Machine-learning estimates for known or invented materials:

Ba1 Si1 (space group Cmcm) by ML-r2SCAN+rVV10 => shear modulus G 23 GPa
O72 Sr11 V24 Zn1 (space group Pm) by ML-r2SCAN meta-GGA => shear modulus G 30 GPa
Co1 Mo1 Pt1 V1 (space group Pmmm) by ML-r2SCAN meta-GGA => shear modulus G 127 GPa
Ag1 Ba1 Sn1 (space group Pm) by ML-r2SCAN meta-GGA => shear modulus G 20 GPa